Estimates for ideal, clean interfaces

We ran estimated r²SCAN+rVV10 on a trigonal Sb$_{2}$Te(0001)/hexagonal LaCu$_{2}$(10$\bar{1}$1) junction and found that its work of separation is 1.76 J/m².